Neither calculated nor measured, every value below is a machine-learned model's estimate of what the named method would find. Some random noise has been added.

Applied to the defect in silicon made by adding interstitial Au to a vacancy with one Sb on neighbouring lattice sites, ML-estimated HSE06 gives the trapping energy (energy released when the neutral cluster binds one more neutral interstitial) as about 5.2 eV.
Note on a substitutional Cr atom and Zr on a host lattice site in adjacent positions in the Ge (Fd-3m) lattice: neutral complex binding energy with ML-estimated HSE06 is about 1.7 eV.
The capture energy (drop in energy on adding one neutral interstitial to the neutral cluster) that ML-estimated HSE06 assigns to the Cu_i defect added to the As4V complex in Ge (Fd-3m) is 2.4 eV.
Note on the Te3AlV complex in Ge (Fd-3m): total neutral-cluster binding energy with ML-estimated HSE06 is 7.4 eV.
The ML-estimated HSE06 data give the binding energy for the 1NN complex of a substitutional Br atom with the Li interstitial in germanium (remark: all defects neutral) as 1.4 eV.
The short answer is that the ML-estimated HSE06 binding energy (drop in energy from two distant neutral defects to one neutral pair) for the 1NN complex of an extra Ag atom between lattice sites with a single W atom replacing Ge in SiGe, ordered as zinc blende (the real alloy is random) is 1.80 eV.
For a vacancy with one Sb and two As on neighbouring lattice sites in silicon, the total association energy (energy released when the vacancy and all dopants come together, all species neutral) expected from ML-estimated HSE06 is about 4.7 eV.
Our ML-estimated HSE06 estimate of the neutral binding energy (referenced to the two isolated neutral defects, positive if pairing is favoured) for the nearest-neighbour configuration of Sb at a site normally held by Si and Ru on the Si sublattice in silicon is 1.41 eV.
For one C atom in an interstitial position trapped by the N4V cluster in germanium (remark: all defects neutral), the interstitial-to-cluster binding energy at the ML-estimated HSE06 level of theory is 2.6 eV.
Note that the ML-estimated HSE06 defect binding energy (pair and separate parts all uncharged, positive means bound) for the Nb_Ge substitutional defect paired with Te substituting for Ge at nearest-neighbour distance in Ge (Fd-3m) is 1.5 eV.
Next is a complex of one vacancy and one Ga on adjoining lattice sites in Ge (Fd-3m) after capturing a single Nb interstitial, where ML-estimated HSE06 puts the interstitial trapping energy (energy before capture minus energy after, neutral charge states throughout) at 3.1 eV.
Turning to a vacant site bordered by one N and one Zn in substitutional positions in Si, the ML-estimated HSE06 full dissociation energy (cost of separating the cluster into a vacancy and individual dopants, all neutral) amounts to 4.4 eV.
